Estimates, from a fitted model

Reminder to self: ML-estimated high-frequency permittivity of Nb₀.₁O₀.₉ = 3.22.
Reminder to self: ML-estimated high-frequency permittivity of Hf₀.₉₁Sc₀.₀₉O₁.₉ = 5.9.
Reminder to self: ML-estimated high-frequency permittivity of RbGaCr₂O₈ = 3.71.
Reminder to self: ML-estimated high-frequency permittivity of Dy2NiS4 = 7.1.